About these data: all values are estimated by a machine-learned model of the named method and are neither calculated nor measured. Some random noise has been added.

Question: For SiGe, ordered as zinc blende (the real alloy is random) containing substitutional Fe on the Ge site and an extra Ni atom between lattice sites as nearest neighbours, what is the pair dissociation energy (energy needed to split the neutral pair into isolated neutral defects) in ML-estimated HSE06? Answer: 1.6 eV.
Note that the ML-estimated HSE06 defect-defect binding energy for one Sc atom in an interstitial position as a nearest neighbour of one Mg atom in place of a host Si atom in SiGe (F-43m) (remark: all defects neutral) is 2.0 eV.
Going by ML-estimated HSE06, the binding energy (cost of moving the two defects far apart, all species neutral) for the nearest-neighbour pair of Zn on the Si sublattice and Cr substituting for Ge in SiGe, ordered as zinc blende (the real alloy is random) should be about 0.52 eV.
With the ML-estimated HSE06 functional, the binding energy (neutral pair relative to its separate neutral parts, positive if bound) for interstitial Zn as a nearest neighbour of C occupying one Si site in SiGe works out to about 1.1 eV.
The association energy (energy released on pairing, with all species neutral) for the nearest-neighbour pair of the P-on-Ge substitution and Se on the Si sublattice in SiGe, ordered as zinc blende (the real alloy is random), according to ML-estimated HSE06, is 0.91 eV.
The short answer is that the ML-estimated HSE06 neutral-state binding energy for one N atom in an interstitial position next to Pt on a host lattice site in germanium is 1.11 eV.
At the ML-estimated HSE06 level, the defect-pair binding energy (all species neutral, positive for attraction) for SiGe in which the V_Ge defect has captured one Al atom in an interstitial position is 4.3 eV.
With the ML-estimated HSE06 functional, the neutral complex binding energy for Nb substituting for Si in the first coordination shell of one Sn atom in place of a host Ge atom in SiGe (F-43m) works out to about 0.24 eV.
Method: ML-estimated HSE06; property: pair binding energy; structure: the P-on-Ge substitution next to one Cr atom in an interstitial position in SiGe, ordered as zinc blende (the real alloy is random) (remark: all defects neutral); value: about 0.2 eV.
